# Machine-learning estimates for possibly hypothetical materials (not first-principles results)

PbCaCl4 in I41/amd / ML-r²SCAN+U+rVV10 / energy of formation -2.09 eV per atom
triclinic C$_{14}$H$_{14}$N$_{2}$S$_{3}$ in P$\bar{1}$ / ML-r²SCAN+rVV10 / mean electron mass 4.8 electron masses